{"formula": "IrMg2Ba", "sg": "Cmcm, orthorhombic", "xc": "ML-r2SCAN meta-GGA", "hydrostatic bulk modulus [GPa]": 39}
{"formula": "NiGe2O6", "sg": "P42/mnm", "xc": "ML-r2SCAN+U", "hydrostatic bulk modulus [GPa]": 244}
{"formula": "Ga3PdTa2", "sg": "P63/mmc, hexagonal", "xc": "ML-r2SCAN meta-GGA", "hydrostatic bulk modulus [GPa]": 185}
{"formula": "Sc2Pd", "sg": "I4/mmm, tetragonal", "xc": "ML-r2SCAN meta-GGA", "hydrostatic bulk modulus [GPa]": 88}
{"formula": "Mg8Mn2Ge2BIr2", "sg": "Imm2, orthorhombic", "xc": "ML-r2SCAN meta-GGA", "hydrostatic bulk modulus [GPa]": 80}
{"formula": "BiNaTe2", "sg": "P-62m", "xc": "ML-r2SCAN+rVV10", "hydrostatic bulk modulus [GPa]": 32}
{"formula": "PdHg2Rb2I8", "sg": "C2/m, monoclinic", "xc": "ML-r2SCAN+rVV10", "hydrostatic bulk modulus [GPa]": 12}
{"formula": "PtCuLa2O6", "sg": "C2/m, monoclinic", "xc": "ML-r2SCAN meta-GGA", "hydrostatic bulk modulus [GPa]": 150}
{"formula": "ordered Rb0.5Na0.5H", "sg": "Cmcm, orthorhombic", "xc": "ML-r2SCAN+rVV10", "hydrostatic bulk modulus [GPa]": 13}
{"formula": "6H-WCr2Ba3O9", "sg": "P63/mmc, hexagonal", "xc": "ML-r2SCAN+U", "hydrostatic bulk modulus [GPa]": 145}
{"formula": "In2BaGe2", "sg": "P-3m1, trigonal", "xc": "ML-r2SCAN meta-GGA", "hydrostatic bulk modulus [GPa]": 46}
{"formula": "PdRhZr2", "sg": "Amm2, orthorhombic", "xc": "ML-r2SCAN meta-GGA", "hydrostatic bulk modulus [GPa]": 157}